Estimates from a network trained on simulations for materials that may not exist.

Ba4Sr2Te3SeO2 [P21, no. 4], 300 K by ML-r2SCAN+rVV10 -> κ_lat (c axis) 0.98 W/mK
NaZnP [P63/mmc, no. 194], 300 K by ML-r2SCAN meta-GGA -> κ_lat (c axis) 1.95 W/mK
K4Sr2TiP4 [Cc, no. 9], 300 K by ML-r2SCAN+rVV10 -> κ_lat (c axis) 1.16 W/mK
Mg6AsP3 [R3, no. 146], 300 K by ML-r2SCAN+rVV10 -> κ_lat (c axis) 4.1 W/mK
ZnP2S6 [C2/c], at 300 K by ML-r2SCAN meta-GGA -> κ_lat (c axis) 3.22 W/mK
BaBeMnTe3 [Cmcm], at 300 K by ML-r2SCAN+rVV10 -> κ_lat (c axis) 0.94 W/mK
Sr3MnTi2O9 [P-3m1], at 300 K by ML-r2SCAN+U -> κ_lat (c axis) 7.0 W/mK
MnNb3O6 [R-3, no. 148], 300 K by ML-r2SCAN+U -> κ_lat (c axis) 6.1 W/mK
Sr2LuTaO6 [Cc, no. 9], 300 K by ML-r2SCAN meta-GGA -> κ_lat (c axis) 2.47 W/mK
FCrHfS4 [Pc], at 300 K by ML-r2SCAN meta-GGA -> κ_lat (c axis) 2.48 W/mK
SnMgGeTe3 [Cmcm, no. 63], 300 K by ML-r2SCAN+rVV10 -> κ_lat (c axis) 0.92 W/mK
AsVO4 [I41/amd, no. 141], 300 K by ML-r2SCAN meta-GGA -> κ_lat (c axis) 4.3 W/mK
CsCuO [I4/mmm, no. 139], 300 K by ML-r2SCAN+rVV10 -> κ_lat (c axis) 1.41 W/mK
PbLa2O4 [Fdd2], at 300 K by ML-r2SCAN meta-GGA -> κ_lat (c axis) 1.80 W/mK
KBaAsO4 [Pnma, no. 62], 300 K by ML-r2SCAN meta-GGA -> κ_lat (c axis) 0.89 W/mK
FrVTeO6 [Imma], at 300 K by ML-r2SCAN meta-GGA -> κ_lat (c axis) 3.28 W/mK
La2InO5 [Pnma, no. 62], 300 K by ML-r2SCAN meta-GGA -> κ_lat (c axis) 2.29 W/mK
ZnH2 [P42/mnm], at 300 K by ML-r2SCAN meta-GGA -> κ_lat (c axis) 12.4 W/mK
Zr9VO20 [P1, no. 1], 300 K by ML-r2SCAN+U -> κ_lat (c axis) 4.6 W/mK
AgNbO3 [Cmcm, no. 63], 300 K by ML-r2SCAN meta-GGA -> κ_lat (c axis) 4.5 W/mK
Rb9Fe3Sb2P3 [Cc, no. 9], 300 K by ML-r2SCAN+rVV10 -> κ_lat (c axis) 0.43 W/mK
SbO(VO4) [P212121, no. 19], 300 K by ML-r2SCAN meta-GGA -> κ_lat (c axis) 4.1 W/mK
MnClF [P21/m, no. 11], 300 K by ML-r2SCAN+U+rVV10 -> κ_lat (c axis) 1.90 W/mK
MgAl2SeS3 [P1, no. 1], 300 K by ML-r2SCAN meta-GGA -> κ_lat (c axis) 11.3 W/mK
BaMg2O3 [Cmmm, no. 65], 300 K by ML-r2SCAN meta-GGA -> κ_lat (c axis) 7.3 W/mK
SmMn2Fe2W2O13 [Pbam, no. 55], 300 K by ML-r2SCAN+U -> κ_lat (c axis) 3.20 W/mK
Ba3Co(SiN)3 [P63/m], at 300 K by ML-r2SCAN meta-GGA -> κ_lat (c axis) 4.4 W/mK
GdV3O9 [C2/c, no. 15], 300 K by ML-r2SCAN meta-GGA -> κ_lat (c axis) 1.44 W/mK
Li2CdSiO4 [Pmn21, no. 31], 300 K by ML-r2SCAN meta-GGA -> κ_lat (c axis) 7.4 W/mK
CsHgP [P4/nmm, no. 129], 300 K by ML-r2SCAN+rVV10 -> κ_lat (c axis) 0.48 W/mK
CoAlF4 [I4/mcm], at 300 K by ML-r2SCAN+U -> κ_lat (c axis) 8.4 W/mK
BaCaMnTe3 [Cmcm, no. 63], 300 K by ML-r2SCAN+rVV10 -> κ_lat (c axis) 1.17 W/mK